Machine-learning estimates, not calculations

Task: estimate the ML-HSE06 result for the Mg_Si-F_i complex in 4H-SiC (P6_3mc).
Answer: association energy for (Mg_Si-F_i)[+] from Mg_Si[0] + F_i[+] (positive if bound) 1.86 eV

Task: estimate the ML-estimated HSE06 result for Be on Hf's site next to Cu on Hf's site in monoclinic HfO2 (P21/c) (remark: shallow levels aren't counted).
Answer: transition level ε(−/2−) measured from the VBM 1.78 eV

Task: estimate the estimated HSE06 result for the K_Si-K_i complex in alpha-quartz SiO2 (remark: shallow levels aren't counted).
Answer: transition level ε(−/2−) measured from the VBM 3.67 eV